At the ML-r²SCAN+rVV10 level, the W5Si3 (101)/hexagonal MoTe2 (0001) interface shows a shortest distance across the interface of 2.72 Å.